1. trigonal Ra2NH (#164): ML-r²SCAN (remark: without LO-TO splitting) highest zone-center phonon 694 cm-1
2. GaN(10-10) with a La5Si3 overlayer: ML-r²SCAN interface energy 0.1 J/m²
3. R-3m Ba3As2O8(01-12) on Amm2 BaTiO3(010): ML-r2SCAN+rVV10 with HSE06 band edges valence offset (film less substrate) -0.5 eV
4. monoclinic rubidium yttrium zinc telluride (RbYZnTe3) (#5): ML-r2SCAN and r2SCAN+rVV10 electronic permittivity 6.1
5. Fe0.58Si0.3Ta0.12 glass: ML-r²SCAN (remark: a learned potential made the glass; the modulus is about 15% above a fully relaxed glass's) Young's modulus 168 GPa
6. trigonal ZnP2O6 (#150), at T = 300 K: ML-r²SCAN isotopically pure lattice thermal conductivity 5 W/(m K)
7. orthorhombic ordered ZnIn0.5Ga2.5 (#71): ML-r²SCAN shear modulus 11 GPa
8. Zr2Ti3Rh3 (P21/m): ML-PBEsol + spin-orbit coupling resistivity at 300 K 76 μΩ cm
9. tetragonal ordered CdSe0.5Te0.5 (#115), Se-site As (As(Se)), Δμ at the growth limit of lowest defect ΔHf: ML-r2SCAN with HSE06 band edges (remark: further charges may be stable) formation energy with Fermi level in mid gap 0.8 eV
10. Na(110)–MgCO3(10−14) interface: ML-r2SCAN+rVV10 with HSE06 band edges electron barrier 1.3 eV
11. monoclinic scandium aluminum oxide (ScAl3O6) (#5), neutral O monovacancy (V(O)), O-rich conditions: ML-r²SCAN formation energy 6.7 eV
12. hexagonal Ru (#194), dilute Ag solute: ML-r²SCAN heat of solution from its element 2.0 eV